Machine-learning estimates, not calculations

Calculations on P42/mnm IrO2(110) with a Pm-3m LaPb3(100) overlayer with ML-estimated r2SCAN+rVV10 yield an interfacial work of separation of 3.2 J m⁻².

With ML-estimated r2SCAN+rVV10, we obtain for Im-3m Li(100) on Im-3m Ta(100) an interfacial work of separation of 1.8 J m⁻².

Calculations on P4/nmm ZrSiS(001) with a Pm-3m NbIr3(110) overlayer with ML-estimated r2SCAN+rVV10 yield an interfacial work of separation of 2.3 J m⁻².

Calculations on Fm-3m Ag(100) on Pm-3m RbCaF3(110) with ML-estimated r2SCAN+rVV10 (remark: this method failed a lab check: work of separation) yield an interfacial work of separation of 0.5 J m⁻².

Calculations on Pm-3m HfIr3(110) with a P63/mmc Re(10-11) overlayer with ML-estimated r2SCAN+rVV10 yield an interfacial work of separation of 6.1 J m⁻².

Calculations on a film of Tl(0001) on WC-terminated W2C(110) (ζ-Fe2N type) with ML-estimated r2SCAN+rVV10 (remark: this method has passed no lab check, and failed one on pairs that react) yield an interfacial work of separation of 1.7 J m⁻².

With ML-estimated r2SCAN+rVV10, we obtain for P4mm BaTiO3(210) with a Pm-3m BaZrO3(110) overlayer an interfacial work of separation of 1.5 J m⁻².

Calculations on P213 CoSi(110) on P63/mmc Mg(10-10) with ML-estimated r2SCAN+rVV10 yield an interfacial work of separation of 1.9 J m⁻².